Estimates, from a fitted model

For each compound: ML-estimated formation enthalpy [eV/at.]; ML-estimated elastic modulus [gigapascals]; ML-estimated hardness [GPa]; ML-estimated bulk modulus B [GPa]; ML-estimated Debye temperature [K]
HgIO2F2 = -0.99 34.5 1.64 31.1 162
Sb4C3 = 0.56 37.5 3.79 29.8 183
MnCs2PCBr5 = -1.04 16.3 0.98 12.9 122
F3P = -2.43 9.2 1.02 5.1 160
Ga3Se4 = -0.86 57 3.78 43.6 239
Pb0.94Cu0.06F2 = -2.35 56 1.51 58 224
AgNbS = -0.62 116 2.57 110 243
Y8Se9 = -2.11 82 2.21 79 242
HfAl1.2Zn1.8 (Pm-3m) = -0.42 181 3.98 107 383
LuCe6Br16 = -2.16 28.3 1.28 24.2 153
Zn3PCl3 = -1.08 46.1 2.00 35.5 251
Cd2Ce = -0.35 60 1.69 53 181
CeNaCs2F6 = -3.58 49.5 2.36 37.2 250
CrAs0.0485N0.9215 (Fm-3m, cubic) = -0.69 412 22.1 255 721
LaN3 = -0.58 87 4.05 72 319
Fe3C2 = 0.06 252 13.2 210 545